# ML estimates

Formula & Space group & Theory & Remark & Result \\
\hline
film of silicon(110) on strontium titanate (110) & - & ML-r2SCAN+rVV10 & this method failed a lab check & work of separation 1.93 J/m² \\
GdAc3B4O12 & R-3m & ML-r²SCAN & - & mean electron effective mass 8.0 electron masses \\